Approximate values from a learned model for known or invented materials (not calculations)

Tm2Sc3Se6 (space group C2/m)
functional: ML-r2SCAN meta-GGA
remark: 4f levels left out
predicted band gap: 0.00 eV